Estimated by a model fitted to DFT

estimated HSE06 gives the Ta_Hf-Na_i complex in monoclinic HfO2 (remark: shallow levels aren't counted) a +1/0 thermodynamic level (from VBM) of 4.81 eV.